Formula & Symmetry & Functional & Predicted energy band gap [eV] \\
\hline
orthorhombic Cd$_3$O$_4$Zn & Cmmm & ML-HSE & 0.9 \\
tetragonal Br$_6$Cl$_{12}$InLi$_2$Rb$_6$Tl$_3$ & I-4m2 & ML-HSE & 1.3 \\
monoclinic Al$_{14}$P$_8$Te$_9$ & P2$_1$ & ML-DD-RSH-CAM with spin-orbit coupling & 1.8 \\
trigonal As$_4$CaMg$_5$ & P-3m1 & ML-DD-RSH-CAM with spin-orbit coupling & 1.7 \\
C15H7N5Se & P21 & ML-HSE & 2.3 \\
Ca7Mg4BaO12 & P3m1 & ML-PBE0 & 5.6 \\
InGaSeSO & P21/m & ML-HSE & 2.3 \\
HfSc3Ti2S9 & P-62m & ML-HSE & 0.1 \\
BaInAlTe4 & Cmc21 & ML-HSE & 1.6 \\
monoclinic AuCdNiRhSb$_2$ & Cc & ML-HSE & 0.0 \\
monoclinic As$_3$MoNi$_3$ & Cm & ML-HSE & 0.0 \\
orthorhombic Hf$_5$N$_8$Zn$_2$ & Pmn2$_1$ & ML-HSE & 1.8 \\
monoclinic BeCdTe$_2$ & Cm & ML-HSE & 2.4 \\
tetragonal Ca$_5$FGe$_3$ & I4/mcm & ML-HSE & 0.0 \\
tetragonal GeTe$_5$Tl$_2$ & I4/mcm & ML-HSE & 0.2 \\
tetragonal Cs$_2$Cu$_4$Ge$_4$InRbS$_{12}$ & P4cc & ML-HSE & 2.7 \\
monoclinic Ca$_7$Mn$_8$O$_{23}$Sr & Pm & ML-HSE & 0.0 \\
Ba3Li2CaGd2S12 & Pc & ML-HSE & 2.2 \\
tetragonal Ba$_6$Be$_5$Ca$_9$N$_{10}$O$_5$ & P4/mmm & ML-HSE & 1.7 \\
tetragonal Be$_2$La$_2$O$_7$Si & P-42$_1$m & ML-HSE & 6.5 \\
monoclinic Cs$_2$Li$_2$Mg$_2$OS$_3$ & C2 & ML-HSE & 4.3 \\
Rh2SbAs & P21/m & ML-HSE & 0.0 \\
Gd5Ga3O12 & Ia-3d & ML-HSE & 4.9 \\
monoclinic O$_6$TeY$_2$ & C2/c & ML-HSE06 with spin-orbit coupling & 4.4 \\